Estimates, from a fitted model

# ML-estimated elastic constant C11 [GPa]; ML-estimated enthalpy of formation [eV per atom]; ML-estimated indentation hardness [GPa]; ML-estimated melting point [kelvins]; ML-estimated modulus of rigidity [GPa]
LaBi₂BrO₄: 154 -2.1 2.9 1408 33
Cu0.64Pd0.36: 197 -0.12 2.8 1328 46
Ru₄Cr₁₂Rh: 315 0.00 6.5 1748 90
TeP (F4̄3m): 55 0.03 1.9 691 16
NbCo (Pm-3m): 256 -0.16 6.5 1756 63
CdGdPt: 136 -0.9 3.6 1552 33
Cs₃MoBr₃NCl₃: 19.1 -1.5 0.8 636 5.3
PPd: 203 -0.49 6.1 1154 48
Li₇La₃Mn₄PbO₁₇: 196 -2.5 5.9 1593 67
Ta₃BiCl₁₂F₆: 25.5 -2.0 1.4 514 7.9
Cu₀.₉₇Au₀.₀₃: 173 -0.01 2.5 1296 49
CsPdF₃: 82 -2.2 2.1 1051 21
Al₀.₁₃In₀.₈₇Sb: 70 -0.17 2.8 838 23
BiNO₃: 52 -0.63 1.5 671 18
Rb₄FeSbBr₁₂: 20.7 -1.3 0.79 731 6.4
Ru₀.₉₂Zn₀.₀₈Se₂: 246 -0.54 8 1542 74